CoMo₂Cl₁₀ (Cc); ML-hybrid DFT (HSE06); high-frequency dielectric constant 4.64